IrRhCu (space group Imm2) / ML-r²SCAN / resistivity–mean free path product along the best axis: 5.6 ×10⁻¹⁶ Ω m²
BaCaPt₂Ga₄ intermetallic (space group Amm2, no. 38) / ML-r²SCAN / resistivity–mean free path product along the best axis: 15 ×10⁻¹⁶ Ω m²
W₅O₁₁(AsO₄)₂ (space group P2₁, no. 4) / ML-r²SCAN+U / resistivity–mean free path product along the best axis: 34 ×10⁻¹⁶ Ω m²
La₅PtAu₂ intermetallic (space group Pbam, no. 55) / ML-r²SCAN / resistivity–mean free path product along the best axis: 19 ×10⁻¹⁶ Ω m²
Ca6Mg2AuBr (space group P21/m) / ML-r²SCAN / resistivity–mean free path product along the best axis: 23 ×10⁻¹⁶ Ω m²
Mn₈V₃GaHgPd (space group P-3m1, no. 164) / ML-r²SCAN / resistivity–mean free path product along the best axis: 17 ×10⁻¹⁶ Ω m²
Ca3Pd4Ga2 (space group C2/m) / ML-r²SCAN / resistivity–mean free path product along the best axis: 10 ×10⁻¹⁶ Ω m²
Fe₃CoZn intermetallic (space group C2/m, no. 12) / ML-r²SCAN / resistivity–mean free path product along the best axis: 10 ×10⁻¹⁶ Ω m²
Y₄MgAl₅Fe₄NiRh₂ (space group P3m1, no. 156) / ML-r²SCAN / resistivity–mean free path product along the best axis: 22 ×10⁻¹⁶ Ω m²
ZnGaBiSe (zinc gallium bismuth selenide) (space group P3m1, no. 156) / ML-r²SCAN / resistivity–mean free path product along the best axis: 238 ×10⁻¹⁶ Ω m²
Y₅Ge₄C₃Se₄ (space group P2/c, no. 13) / ML-r²SCAN / resistivity–mean free path product along the best axis: 29 ×10⁻¹⁶ Ω m²
Tb3Ga10Ag3Ge2Ru4 (space group I-4m2) / ML-r²SCAN / resistivity–mean free path product along the best axis: 28 ×10⁻¹⁶ Ω m²